Machine-learning estimates for known or invented materials (not calculations):

According to ML-r²SCAN, Ce2N2S (P-3m1) has a hole effective mass mh* of 1.23 m₀. According to ML-r2SCAN+rVV10, amorphous Hf57Sb43 oxide (remark: a learned potential made the glass) has a density ρ of 7.64 g/cc. According to ML-HSE, V₁₂Nb₂GeCN₄ (I4/mmm) has an estimated E_gap of 0.00 eV. According to ML-r2SCAN+rVV10, melt-quenched amorphous Sn₂₃Te₆₀Se₁₇ (remark: a learned potential made the glass) has a density ρ of 5.72 g/cc. According to ML-r2SCAN+rVV10 with HSE06 band edges, Pm3̄m CsAu(100) covered by Fm3̄m LiBr(100) has a valence-band offset (LiBr minus CsAu) of -2.50 eV. At the ML-r2SCAN+rVV10 level, melt-quenched amorphous W₁₁Ge₁₃Se₇₁S₅ (remark: a learned potential made the glass) shows a density ρ of 4.52 g/cc. At the ML-HSE level, CsYMgTe3 (Cmcm) shows an estimated E_gap of 2.42 eV. According to ML-r2SCAN+rVV10, P63/mmc Mg(0001) on P21 HfZrO4(001) [ferroelectric hafnia (100)] (remark: this method failed a lab check) has an interface separation energy of 1.10 J m-2.